Estimates for ideal, clean interfaces

surrogate r2SCAN+rVV10 gives PtCoO2(0001) [R-3m] grown on Ag(100) [Fm-3m] a W_sep of 3.69 J m⁻².

surrogate r2SCAN+rVV10 predicts that Ti5Te4(110) [I4/m] grown on ZrSi(010) [Cmcm] has a W_sep of 1.08 J m⁻².

surrogate r2SCAN+rVV10 predicts that Y(0001) on LaOBr(001) (matlockite structure) (remark: this method failed a lab check: a work of adhesion's change between two substrates) has a W_sep of 0.66 J m⁻².

surrogate r2SCAN+rVV10 gives the interface between W(110) and C49-type TiSi2(010) (remark: this method has passed no lab check, and failed one on pairs that react) a W_sep of 5.18 J m⁻².

surrogate r2SCAN+rVV10 gives FeSn(0001) [P6/mmm] grown on MgAg(110) [Pm-3m] a W_sep of 2.36 J m⁻².

surrogate r2SCAN+rVV10 predicts that P63/mmc Nb2GaC(0001) on R-3m B13C2(01-12) has a W_sep of 4.83 J m⁻².

surrogate r2SCAN+rVV10 predicts that I4/mcm Pt3Ge(101) on P63mc MoN(11-20) has a W_sep of 3.3 J m⁻².

surrogate r2SCAN+rVV10 predicts that the interface between Nb(110) and Mo-terminated Mo3Si(001) (remark: this method has passed no lab check, and failed one on pairs that react) has a W_sep of 4.31 J m⁻².

surrogate r2SCAN+rVV10 gives CoF2(100) [P4_2/mnm] grown on Ag2GeS3(100) [Cmc2_1] a W_sep of 0.29 J m⁻².

surrogate r2SCAN+rVV10 gives CaS(100) [Fm-3m] grown on SrCN2(01-12) [R-3m] a W_sep of 0.85 J m⁻².

surrogate r2SCAN+rVV10 predicts that Os(10-10) [P6_3/mmc] grown on SrSn2As2(0001) [R-3m] has a W_sep of 1.98 J m⁻².

surrogate r2SCAN+rVV10 predicts that ZrMo2(110) [Fd-3m] grown on TmTl(110) [Pm-3m] has a W_sep of 3.16 J m⁻².

surrogate r2SCAN+rVV10 gives the interface between Rh(111) and polar orthorhombic hafnia-type ZrO2(100) (remark: this method failed a lab check: a work of adhesion's change between two substrates) a W_sep of 1.6 J m⁻².

surrogate r2SCAN+rVV10 gives DyH2(110) [Fm-3m] grown on HfZrO4(10-2) [P2_1] [ferroelectric hafnia (210)] (remark: this method failed a lab check: work of separation) a W_sep of 1.71 J m⁻².

surrogate r2SCAN+rVV10 gives Cu(111) [Fm-3m] grown on MnPt(001) [P4/mmm] a W_sep of 3.44 J m⁻².

surrogate r2SCAN+rVV10 gives Nb3Te(110) [Pm-3n] grown on Pd(111) [Fm-3m] a W_sep of 5.24 J m⁻².

surrogate r2SCAN+rVV10 gives Pm-3n Nb3Ge(111) on Im-3m Nb(111) a W_sep of 4.09 J m⁻².

surrogate r2SCAN+rVV10 gives Zr5Te6(10-10) [P-3m1] grown on NiAl(111) [Pm-3m] a W_sep of 2.38 J m⁻².

surrogate r2SCAN+rVV10 predicts that the interface between CuAu(101) and Ta-terminated tungsten carbide-type TaN(0001) (remark: this method has passed no lab check, and failed one on pairs that react) has a W_sep of 4.3 J m⁻².

surrogate r2SCAN+rVV10 gives LaSn3(111) [Pm-3m] grown on ZrPtGe(001) [Pnma] a W_sep of 2.36 J m⁻².

surrogate r2SCAN+rVV10 predicts that LaSe(100) [Fm-3m] grown on CaTi2O4(001) [Cmcm] has a W_sep of 1.08 J m⁻².

surrogate r2SCAN+rVV10 predicts that Pm-3n Cr3Si(100) on F-43m InP(110) (remark: this method failed a lab check: work of separation) has a W_sep of 2.46 J m⁻².

surrogate r2SCAN+rVV10 gives Au(110) [Fm-3m] grown on ZnCr2O4(110) [Fd-3m] (remark: this method failed a lab check: work of separation) a W_sep of 1.21 J m⁻².

surrogate r2SCAN+rVV10 gives CsBr(110) [Pm-3m] grown on ScTaO4(110) [P2/c] a W_sep of 0.42 J m⁻².